We used a machine-learned model to estimate what the named method would give for every value below; these are not calculations or measurements. Some random noise has been added.

Question: For substitutional arsenic at the plane of contact between Hf and Si(110) (remark: an idealized interface), what is the segregation energy in ML-r2SCAN? Answer: -1.0 eV.
We consider a substitutional sulfur atom at the interface of Si(110) with an overlayer of Ir (fcc) (remark: an idealized interface), for which the ML-r2SCAN best-site segregation energy is -2.2 eV.
Method: ML-HSE06; property: association energy (energy cost of separating the pair) for neutral defects; structure: interstitial Co next to interstitial Ta in zinc-blende InP (F-43m); value: 1.4 eV.
Note that the ML-r2SCAN relaxed interfacial work of separation for a layer of Zn(0001) on a substrate of MoSi2(110) with 0.31 ML of chromium sandwiched between them (remark: not checked against measurements) is 2.7 J/m2.
The table lists the ML-HSE06 binding energy Eb for neutral defects (positive = bound) for the (Fe_{Si}–Ti_{Si}) defect complex in diamond cubic elemental silicon (Fd-3m) as 1.28 eV.
In the case of Y2In on Si(111) with a single zinc atom replacing Si at the interface (remark: an idealized interface), the segregation energy per atom (most stable interface position minus a position inside the semiconductor) from ML-r2SCAN is -2.27 eV.
The value we adopt for the ML-r2SCAN relaxed film-substrate work of separation of Sb(0001) in contact with LaOBr(001) across an interface containing an amount of fluorine equivalent to 1/3 ML (remark: not checked against measurements) is 0.26 J/m2.
For the Ni(001)/RuO2(110) junction incorporating 1.1e15 atoms/cm² of carbon (remark: not checked against measurements), we find the ML-r2SCAN separation energy per unit area (after relaxation, impurity kept on the side that minimizes the energy) to be 1.39 J/m2.
Here the interstitial-to-cluster binding energy for the defect in silicon (Si) made by adding the Ti_i defect to a cluster of four S substituted next to a vacancy (remark: all defects neutral) is given by ML-HSE06 as about 1.1 eV.
Modelling the Ta_Si–Ni_Si pair in zincblende SiGe (an ordered alloy) with ML-HSE06, one finds that the binding energy (positive if they attract) (between neutral defects) is 2.1 eV.
Note that the ML-HSE06 complex binding energy for neutral defects (positive = bound) for Ru substituting for Si next to an interstitial Li atom in zinc-blende SiGe (F-43m, no. 216, ordered alloy phase) is 1.6 eV.
Note on Ge at the Si position next to the Ag interstitial (Ge_{Si}–Ag_{i}) in sinoite (disilicon dinitride oxide): complex binding energy for neutral pair from neutral constituents (isolated defects minus complex) with ML-HSE06 is 0.7 eV.
The predicted relaxed work of adhesion for the Sr(001)/ZrN(110) interface with an amount of boron equivalent to 2.14 ML (remark: not checked against measurements), using ML-r2SCAN, is 2.2 J/m2.
